Values estimated by a neural network for real and hypothetical materials.

ML-HSE06 run on (100) orthorhombic Cr1 S3 Sb1 surface in Pnma, from the bulk band edges finished: ionization energy = 5.9 eV
ML-r²SCAN run on W5Re2O22 in C2, (31-1) surface finished: ionization energy = 8.4 eV
ML-r2SCAN+D3 run on amorphous Ge31Si15S40Te14 (remark: a learned potential made the glass) finished: energy of formation per atom = -0.3 eV/atom
ML-r2SCAN+rVV10 run on ZrBi6Sb2Se in Imm2 finished: bulk modulus B = 43 GPa